Estimated by a model fitted to DFT

Task: estimate the surrogate r2SCAN+rVV10 result for P63/mmc Ta3AlC2(0001) on Pm-3m Pd3Sn(100).
Answer: work of separation (WoS) 4.89 J/m^2

Task: estimate the surrogate r2SCAN+rVV10 result for P4/mmm TiAl(110) on Pnma Sb2Se3(101) (remark: this method failed a lab check: work of separation).
Answer: work of separation (WoS) 1.63 J/m^2